A fitted model's guesses (not simulated directly)

Crystal  Symmetry  Method  Optical reflectivity R at 650 nm [%]
Hf3Zn2Ge2  C2/m, No. 12  ML-DFT (r2SCAN)  49.7
La4MgMn3O12  P-1, No. 2  ML-r2SCAN+U  15.7
Ti4Al3  P6/mmm, No. 191  ML-DFT (r2SCAN)  60.5
YMgAu2Pd2  P-3m1, No. 164  ML-DFT (r2SCAN)  62.4
Sr3MgZn4  P-4, No. 81  ML-DFT (r2SCAN)  70.9
Th2Ni2GeB10Ir  Pbam  ML-DFT (r2SCAN)  48.2
Sr2Ca2Mg4CoCu3  P-1, No. 2  ML-DFT (r2SCAN)  68.7
Sc15Mn6Ni12Pd5Au  C2/m, No. 12  ML-DFT (r2SCAN)  54.2
Zr3Bi2Ga4  C2/m, No. 12  ML-DFT (r2SCAN)  53.7
ZrAl3 (zirconium trialuminide)  Pm-3m, No. 221  ML-DFT (r2SCAN)  48.1
TaVW4  P4/mmm  ML-DFT (r2SCAN)  58.3
In6Ga2B  Fm-3m, No. 225  ML-DFT (r2SCAN)  84.8
Al4In8Ag15Rh5  P3m1, No. 156  ML-DFT (r2SCAN)  63.4
Sc16TiAl3Ir2Pd5  Pm  ML-DFT (r2SCAN)  54.6
La5Ga2Al3Sn  P-6m2, No. 187  ML-DFT (r2SCAN)  55.5
Y2PdSn3  Fmmm, No. 69  ML-DFT (r2SCAN)  55.4
Zr2NbC3  Fddd, No. 70  ML-DFT (r2SCAN)  32.0
Zr2SbGe2  Cmmm, No. 65  ML-DFT (r2SCAN)  53.1
Zr3Zn  Pm-3n, No. 223  ML-DFT (r2SCAN)  67.5
CrMnIrIn  F-43m, No. 216  ML-DFT (r2SCAN)  47.8
WTi5Ir2  P-4m2, No. 115  ML-DFT (r2SCAN)  62.0
Au2IrGa  P3221, No. 154  ML-DFT (r2SCAN)  54.8
Zr2MnZn  P4/mmm, No. 123  ML-DFT (r2SCAN)  52.3
Hf6N5  C2/m  ML-DFT (r2SCAN)  66.2